Estimates, from a fitted model

For each compound: ML-estimated band gap [eV]; ML-estimated highest phonon frequency [cm⁻¹]; ML-estimated average atomic volume [Å³]; ML-estimated point of fusion [K]; ML-estimated formation enthalpy [eV per atom]
trigonal EuMg2As2 (space group No. 164), 1.17 260 24.5 1732 -1.11
ZnIn2Se1.6Te2.4, 1.53 210 30.3 1180 -0.56
V2TiS4, 0.06 400 16.34 1746 -1.32
K2Dy1.25Eu0.75Ti3O10, 2.88 800 12.70 1859 -3.32
Si0.75Sn0.25, 0.86 480 23.0 1160 0.03
BaSrGa4O8, 4.73 810 14.63 1866 -2.59
Sb0.2Bi0.8SeI, 1.35 200 32.1 787 -0.34
Na0.4Li0.6AlSi3O8, 7.73 1200 12.72 1440 -3.14
La4NS2.97Se0.03Cl3, 3.46 470 24.2 1539 -2.53
CdSn0.6Si0.4P2, 1.74 460 23.3 1134 -0.23
Cr2SnO4, 2.07 670 11.92 1777 -2.06
Nb2AgPSe10, 1.29 440 25.0 955 -0.49
Au2Co(SnS3)2, 1.21 360 21.2 992 -0.38
GeTe0.95Be0.05, 0.70 220 27.1 834 -0.20
K4Se4Ti, 2.25 330 33.3 1034 -1.41
Zn0.06Mn0.94Ga2O4, 3.59 720 10.80 1907 -2.24
SnH5CI2.8Cl0.2N2, 1.65 2900 20.7 532 -0.30
Hf0.8Ti0.2O2 (space group P21/c), 3.79 800 11.34 2368 -3.70
Cd2Ge2Te4Se, 1.19 250 29.3 886 -0.33
Cs3Ga4Bi9Zn2S23, 1.76 390 26.1 1101 -0.68
monoclinic Na2PbC4O8 (space group No. 15), 3.59 1600 12.48 820 -1.52
TlBTe1.8Se1.2, 1.23 830 27.3 763 -0.16
La0.31Y0.69FeAsO, 0.26 490 16.30 1800 -1.95
cubic Sm2W2O7 (space group No. 227), 0.31 690 12.70 2090 -2.87
GdHoFe2O6, 1.98 660 11.48 1985 -2.84
K2Fe2Se3, 0.89 290 26.3 1102 -0.88
orthorhombic Li0.5Na1.5AsNO2 (space group No. 36), 4.20 1100 13.53 900 -1.31
trigonal NiGa1.92Sc0.08S4 (space group No. 164), 1.52 460 19.49 1385 -0.88
Cs2RuF6, 2.17 610 19.22 837 -2.56
MnH6I2O3, 4.27 2900 15.54 550 -0.99
Co0.25Sn0.08Ti0.92S2, 0.18 410 17.84 1397 -1.31
Ba2.82Sr0.18YbB3O9, 3.82 1300 13.83 1844 -3.25